Machine-learning estimates (not first-principles results)

At the ML-r2SCAN+U shifted to the HSE06 gap level, BiNiFO<sub>6</sub> (space group P-31c) shows a birefringence Δn at 589 nm of 0.24.